| Crystal | Space group | Functional | Density-of-states mass of conduction electrons [m0] |
|---|---|---|---|
| CMg2N4Ti | Cm, monoclinic | ML-r²SCAN | 2.57 |
| Cr2HfMgS6 | R3, rhombohedral | ML-r²SCAN | 2.17 |
| ordered Al0.25In0.75Ag3F6 | R3, rhombohedral | ML-r²SCAN+rVV10 | 0.51 |
| RbBiSnBr6 | P312 | ML-r²SCAN+rVV10 | 0.87 |